Estimates, from a fitted model

# ML-estimated melting point T_m [K]; ML-estimated highest phonon frequency ω_max [cm⁻¹]; ML-estimated formation energy [eV/atom]
Ge<sub>2</sub>Au 756, 217, 0.01
CuCo<sub>2</sub>S<sub>3.9</sub>Se<sub>0.1</sub> 1265, 400, -0.50
Zn<sub>6</sub>V<sub>6</sub>Sc 1403, 309, -0.13
La<sub>26</sub>P<sub>9</sub>Rh<sub>8</sub> (P4/mbm) 1321, 255, -1.0
ReZr<sub>9</sub>I<sub>4</sub>N<sub>13</sub> 2095, 771, -1.5
Sm<sub>26</sub>Ge<sub>9</sub>Ru<sub>8</sub> 1346, 207, -0.63
CrNi 1718, 257, 0.02
TaF3 1081, 608, -2.9
Ca<sub>2</sub>Na<sub>12</sub>C<sub>3</sub>O<sub>14</sub> 1148, 1389, -2.0
SbP 916, 307, -0.04
NiGa<sub>2</sub> 1051, 225, -0.34
CdBa<sub>2</sub>F<sub>6</sub> 1372, 424, -3.6
ClCuK<sub>2</sub>S<sub>3</sub> 758, 457, -1.1
Bi<sub>2</sub>La<sub>3</sub>Cs<sub>12</sub>I<sub>18</sub>Cl<sub>9</sub> 879, 201, -1.7
HAlS<sub>2</sub> 864, 1986, -0.9
Ba<sub>0.513</sub>Eu<sub>0.3992</sub>Nd<sub>0.0998</sub>Sn<sub>1.01</sub>O<sub>2.93</sub> 1914, 708, -2.6
OsTi<sub>2</sub> 2264, 332, -0.50
GdFe4Si12 1549, 476, -0.37
Re<sub>0.22</sub>Rh<sub>0.78</sub> 2284, 225, -0.10
AgCo<sub>2</sub>F<sub>7</sub> 903, 591, -1.9
Li2MgGeSe4 1045, 373, -1.0
Pt<sub>2</sub>Eu<sub>2</sub>O<sub>7</sub> 1852, 645, -2.0
AuEu<sub>5</sub>I<sub>10</sub>Br<sub>3</sub> 877, 164, -1.7
LaB<sub>7</sub> 2958, 1170, -0.51
SiCd<sub>2</sub> 854, 208, 0.02
Cu<sub>2</sub>Sr<sub>5</sub> 742, 139, -0.04
Pt<sub>5</sub>Cu<sub>2</sub>Lu 1780, 234, -0.56
Ga<sub>3</sub>ZnHoCe 1466, 241, -0.64
Hf<sub>2</sub>Ge<sub>5</sub>Au<sub>3</sub> 1224, 217, -0.39
MnBPt 1543, 594, -0.38
Ho6NiTe2 (holmium nickel telluride) 1646, 172, -0.9
LaK<sub>3</sub>Cl<sub>6</sub> 939, 247, -2.4